formula & symmetry & case & functional & remark & result \\
\hline
amorphous SiO$_{2}$/HfO$_{2}$ gate stack with 75% Gd–25% Te oxide dipole layer & - & - & ML-r²SCAN & a learned potential made the glass; this method failed a lab check; the HfO2 is largely crystalline & V$_{th}$ shift -0.466 V \\
amorphous Si$_{0.72}$Sr$_{0.28}$O$_{1.59}$N$_{0.08}$ & - & - & ML-HSE & a learned potential made the glass & predicted band gap including tail states 4.84 eV \\
palladium & Fm$\bar{3}$m & dilute-limit Sb incorporation & ML-r²SCAN & - & solution energy relative to the elemental solute -1.73 eV \\
cubic GaAs (110) with a rhombohedral SnSb$_{2}$Te$_{4}$ (0001) overlayer & - & - & ML-r2SCAN+rVV10 & this method failed a lab check & interface separation energy 0.29 J m⁻² \\